Estimates for ideal, clean interfaces

{"formula": "cubic InSb(110) on top of cubic PbTiO3(110)", "xc": "surrogate r2SCAN+rVV10", "separation work [J m-2]": 0.64}
{"formula": "tetragonal ZrSiO4(110) on top of trigonal BaSb2O6(11-20)", "xc": "surrogate r2SCAN+rVV10", "separation work [J m-2]": 1.34}
{"formula": "hexagonal Nb2AlC(0001) on top of orthorhombic GdAlO3(110)", "xc": "surrogate r2SCAN+rVV10", "remark": "this method failed a lab check: work of separation", "separation work [J m-2]": 2.14}
{"formula": "Ba(110)/ζ-Fe2N-structured Mo2C(110) stack", "xc": "surrogate r2SCAN+rVV10", "remark": "this method has passed no lab check, and failed one on pairs that react", "ideal work of separation (W_sep) [J m-2]": 2.1}
{"formula": "tetragonal Pd4Se(001) on top of rhombohedral NaInSe2(10-14)", "xc": "surrogate r2SCAN+rVV10", "remark": "this method failed a lab check: work of separation", "separation work [J m-2]": 1.47}
{"formula": "tetragonal Sr2Nb5O9(001) on top of monoclinic Ni3Sn4(001)", "xc": "surrogate r2SCAN+rVV10", "separation work [J m-2]": 1.24}
{"formula": "P63/mmc AuSn(0001) on R3m ZrCl2(0001)", "xc": "surrogate r2SCAN+rVV10", "remark": "this method failed a lab check: work of separation", "separation work [J m-2]": 0.18}
{"formula": "P63/mmc Tl(10-11) on Fm-3m Cu(111)", "xc": "surrogate r2SCAN+rVV10", "separation work [J m-2]": 1.77}
{"formula": "hexagonal Ho(0001) on top of rhombohedral CrBr3(0001)", "xc": "surrogate r2SCAN+rVV10", "remark": "this method failed a lab check: work of separation", "separation work [J m-2]": 1.34}
{"formula": "Fd-3m Si(100) on I-4 Cu2ZnGeTe4(001)", "xc": "surrogate r2SCAN+rVV10", "separation work [J m-2]": 1.6}
{"formula": "I4/mcm Nb5Si3(100) on P-6m2 LiPd(10-10)", "xc": "surrogate r2SCAN+rVV10", "separation work [J m-2]": 3.31}
{"formula": "cubic LaSe(100) on top of tetragonal SrGa4(103)", "xc": "surrogate r2SCAN+rVV10", "separation work [J m-2]": 1.19}
{"formula": "cubic ScNiBi(100) on top of tetragonal CdSiAs2(101)", "xc": "surrogate r2SCAN+rVV10", "separation work [J m-2]": 1.18}
{"formula": "cubic ScSb(100) on top of cubic C(100)", "xc": "surrogate r2SCAN+rVV10", "remark": "this method failed a lab check: work of separation", "separation work [J m-2]": 2.85}
{"formula": "I4/m Zr5Te4(110) on Pnma Na2S5(011)", "xc": "surrogate r2SCAN+rVV10", "remark": "this method failed a lab check: work of separation", "separation work [J m-2]": 0.8}
{"formula": "trigonal BaSb2O6(10-11) on top of orthorhombic ZrO2(110)", "xc": "surrogate r2SCAN+rVV10", "separation work [J m-2]": 1.76}
{"formula": "cubic MgPd(111) on top of cubic TbZn(110)", "xc": "surrogate r2SCAN+rVV10", "separation work [J m-2]": 2.62}
{"formula": "cubic InP(110) on top of rhombohedral NaInSe2(11-20)", "xc": "surrogate r2SCAN+rVV10", "separation work [J m-2]": 0.95}
{"formula": "I-42d CuInS2(101) on P41212 SiO2(100)", "xc": "surrogate r2SCAN+rVV10", "separation work [J m-2]": 1.79}
{"formula": "tetragonal Ba4As2O(001) on top of cubic KMgF3(110)", "xc": "surrogate r2SCAN+rVV10", "separation work [J m-2]": 0.35}
{"formula": "tetragonal Ir3Si(001) on top of cubic YZn(100)", "xc": "surrogate r2SCAN+rVV10", "separation work [J m-2]": 4.84}
{"formula": "cubic CoSi2(110) on top of orthorhombic P(010)", "xc": "surrogate r2SCAN+rVV10", "remark": "this method failed a lab check: work of separation", "separation work [J m-2]": 1.13}
{"formula": "tetragonal WSi2(001) on top of rhombohedral RbNdSe2(10-14)", "xc": "surrogate r2SCAN+rVV10", "remark": "this method failed a lab check: work of separation", "separation work [J m-2]": 0.94}
{"formula": "cubic TbMg(110) on top of hexagonal Li3P(0001)", "xc": "surrogate r2SCAN+rVV10", "remark": "this method failed a lab check: work of separation", "separation work [J m-2]": 0.86}
{"formula": "cubic Cs(110) on top of cubic Fe(110)", "xc": "surrogate r2SCAN+rVV10", "separation work [J m-2]": 0.94}
{"formula": "hexagonal V2GaC(10-10) on top of trigonal Ta2C(01-11)", "xc": "surrogate r2SCAN+rVV10", "separation work [J m-2]": 2.6}
{"formula": "cubic Ca(100) on top of hexagonal YGa2(10-11)", "xc": "surrogate r2SCAN+rVV10", "separation work [J m-2]": 1.7}
{"formula": "I41md NbAs(103) on Fm-3m Ag(100)", "xc": "surrogate r2SCAN+rVV10", "separation work [J m-2]": 1.74}
{"formula": "hexagonal Hf5Si3(10-10) on top of cubic HfW2(100)", "xc": "surrogate r2SCAN+rVV10", "separation work [J m-2]": 4.66}
{"formula": "hexagonal YGa2(11-20) on top of orthorhombic Nb3B4(101)", "xc": "surrogate r2SCAN+rVV10", "separation work [J m-2]": 3.51}
{"formula": "cubic C(111) on top of SiC(110) [F-43m]", "xc": "surrogate r2SCAN+rVV10", "separation work [J m-2]": 5.83}
{"formula": "rhombohedral CaSnO3(0001) on top of trigonal Hf2N2S(0001)", "xc": "surrogate r2SCAN+rVV10", "separation work [J m-2]": 0.5}